Estimates, from a fitted model

# ML-estimated energy gap [eV]; ML-estimated heat of formation [eV/at.]; ML-estimated atomic volume Ω [Å³ per atom]; ML-estimated indentation hardness [GPa]; ML-estimated melting point [kelvin]
Al8 Bi2 O15, 4.29 -2.9 12.1 9.3 1800
Er3GaO4.8S1.2, 3.89 -3.3 14.3 7.4 2100
Sr3B0.0368N0.8832O0.06Sb, 1.12 -1.1 28 3.57 1700
Ge(ZnSe2)2, 2.11 -0.64 24 2.87 1200
CeMg3As3, 0.80 -1.0 24 4.03 1600
Nd0.4Ba0.6B6, 1.29 -0.44 10.4 28.7 2700
B1 K1 O12 Sn5, 3.77 -2.0 12.9 8.2 1700
Br8 Hg2 K2 Pd1, 2.22 -1.0 31 0.54 600
GeS0.14Se0.86, 1.22 -0.28 23 1.35 860
As1 K3 Sb2 Se11, 1.64 -0.53 30 0.71 700
Ba4Ru2.9Re0.1O10, 0.31 -2.2 14.6 6.9 1700
SnSe0.87O0.1I0.0285H0.0015, 0.91 -0.49 27 0.94 930
O21 Pb4 S6 V2, 3.06 -1.6 13.8 2.16 950
K1.8Cs0.2Dy2Ti3O10, 3.37 -3.3 12.8 7.1 1800
Ge5 Mg1 Na2 O12, 4.87 -2.1 11.9 7.2 1400
Na2Ir0.99Mo0.01O3, 0.38 -1.4 11.4 5.6 1200